Machine-learning estimates, not calculations

{"compound": "Fm-3m KH(100) on P4/nmm SnO(001)", "method": "ML-r²SCAN+rVV10", "work of separation W_sep [J/m²]": 0.19}
{"compound": "rhombohedral InF₃(0001)/loellingite FeAs₂(010) interface", "method": "ML-r²SCAN+rVV10", "work of separation W_sep [J/m²]": 0.36}
{"compound": "rhombohedral Bi(011̄2)/hexagonal Zr(0001) interface", "method": "ML-r²SCAN+rVV10", "work of separation W_sep [J/m²]": 2.68}
{"compound": "monoclinic CoGe(110)/TiSi₂(001) (Fddd) interface", "method": "ML-r²SCAN+rVV10", "work of separation W_sep [J/m²]": 3.95}
{"compound": "Fm-3m Na2Te(110) on Pnma Sr3GeO(100)", "method": "ML-r²SCAN+rVV10", "work of separation W_sep [J/m²]": 0.65}
{"compound": "t-ZrO₂(100)/cubic CaS(100) interface", "method": "ML-r²SCAN+rVV10", "work of separation W_sep [J/m²]": 0.75}
{"compound": "hexagonal PdTe(0001)/orthorhombic inverse perovskite Sr₃SiO(100) interface", "method": "ML-r²SCAN+rVV10", "remark": "this method failed a lab check: work of separation", "work of separation W_sep [J/m²]": 2.05}
{"compound": "cubic ErSb(100)/cubic SrTl(110) interface", "method": "ML-r²SCAN+rVV10", "work of separation W_sep [J/m²]": 1.04}
{"compound": "rutile-type IrO₂(100)/orthorhombic YAlO₃(001) interface", "method": "ML-r²SCAN+rVV10", "remark": "this method failed a lab check: work of separation", "work of separation W_sep [J/m²]": 3.46}
{"compound": "cubic YMg(100)/orthorhombic HfGeTe₄(010) interface", "method": "ML-r²SCAN+rVV10", "remark": "this method failed a lab check: work of separation", "work of separation W_sep [J/m²]": 2.48}
{"compound": "La(111)/LiCl(001) (rock salt type)", "method": "ML-r²SCAN+rVV10", "remark": "this method failed a lab check: a work of adhesion's change between two substrates", "work of separation W_sep [J/m²]": 0.41}
{"compound": "Al(001)/ZrO₂(001) (tetragonal zirconia structure)", "method": "ML-r²SCAN+rVV10", "remark": "this method failed a lab check: a work of adhesion's change between two substrates", "work of separation W_sep [J/m²]": 1.24}